Surrogate-model predictions

| Compound | Symmetry | System | Functional | Remark | Result |
|---|---|---|---|---|---|
| β-Si3N4 | - | substitutional Sn on the Si sublattice beside substitutional I on the N sublattice | ML-HSE06 | - | complex binding energy for total charge -2 1.17 eV |
| wurtzite GaN | P63mc | Ta_Ga-Y_Ga pair | ML-HSE06 | - | binding energy (positive if they attract) (Ta_Ga(0) + Y_Ga(0) → Ta_Ga–Y_Ga(0)) 0.26 eV |
| HfO2 | Pca21 | 0 state of interstitially diffusing Fe, polar orthorhombic | estimated HSE06 | - | migration barrier 1.58 eV |
| 4H-SiC | P63mc | Al occupying one C site adjacent to the F-on-C substitution | estimated HSE06 | shallow levels aren't counted | (+3/+2) level measured from the valence band maximum 0.03 eV |
| α-Al2O3 | - | Li on the Al sublattice immediately neighbouring Sn on the Al sublattice | ML-estimated HSE06 | shallow levels aren't counted | energy of the +2/+1 transition above the valence band top 0.37 eV |
| fluorite CaF2 | - | phosphorus substituting for fluorine next to yttrium at a calcium site | estimated HSE06 | - | binding energy when E_F lies at mid-gap 0.78 eV |
| InGaZnO4 | P2/m | complex of Ti on the Zn site and a Zn atom occupying a Ga site, an ordered alloy | surrogate HSE06 | - | binding energy (positive if they attract) (between neutral defects) 3.15 eV |
| diamond | - | nearest-neighbor pair of a fluorine interstitial and a carbon vacancy | ML-HSE06 | shallow levels aren't counted | 0/-1 level, VBM-referenced 1.56 eV |
| Si | - | complex formed by vanadium on a lattice site and a Si vacancy | surrogate hybrid DFT (HSE06) | shallow levels aren't counted | transition level above valence band (-1/-2) 1.08 eV |
| ZrO2 | P42/nmc | Al_Zr with a neighbouring V_Zr in the -5 charge state, tetragonal | surrogate HSE06 | - | migration barrier 2.59 eV |
| hexagonal La2O3 | P-3m1 | Fe on La's site next to interstitial O | surrogate HSE06 | - | binding energy of the neutral pair 0.25 eV |
| hexagonal BN | - | N_B-Na_B complex | estimated HSE06 | shallow levels aren't counted | (+2/+1) level measured from the valence band maximum 0.15 eV |
| α-quartz SiO2 | P3221 | 1NN complex of one As atom in place of a host O atom with a single B atom replacing Si | ML-estimated HSE06 | - | binding energy (positive if they attract) (As_O(+3) + B_Si(+1) → As_O–B_Si(+4)) 4.95 eV |
| HfZrO4 | Pc | interstitial F immediately neighbouring the F_i defect, an ordered alloy | ML-estimated HSE06 | - | binding energy of the -2 complex 0.25 eV |
| zinc-blende GaP | - | N(i), q = -2 | ML-estimated r2SCAN | - | rate-limiting migration barrier 1.29 eV |
| wurtzite AlN | - | Ti on Al's site next to interstitial Ni | ML-HSE06 | - | association energy for Ti_Al(+1) + Ni_i(+2) → Ti_Al–Ni_i(+3) -1.28 eV |
| monoclinic Ga2O3 | - | Mg on Ga's site next to interstitial Be | surrogate HSE06 | - | binding energy for Mg_Ga(-1) + Be_i(+2) → Mg_Ga–Be_i(+1) 1.16 eV |
| GeO2 | P3121 | diffusing As interstitials in the +5 charge state, α-quartz | ML-predicted r2SCAN | - | hopping barrier for long-range diffusion 1.15 eV |
| fcc Au | - | Mg substituting Au and migrating via a Au vacancy | estimated r2SCAN | - | migration barrier 0.56 eV |
| zinc-blende GaAs | - | Mg replacing a Ga atom next to a P_Ga substitution | ML-estimated HSE06 | shallow levels aren't counted | ε(0/-1) above the valence band maximum 1.1 eV |
| zinc-blende ZnSe | - | B on the Zn sublattice adjacent to Cl at a site normally held by Se | ML-HSE06 | - | association energy for B_Zn(+1) + Cl_Se(+1) → B_Zn–Cl_Se(+2) -0.32 eV |